Machine-learning estimates, not calculations

Q: What does surrogate r²SCAN+rVV10 give for P63mc BeO(10-10) on P-31m SrSb2O6(11-20)?
A: The work of separation W_sep is 1.1 J/m^2.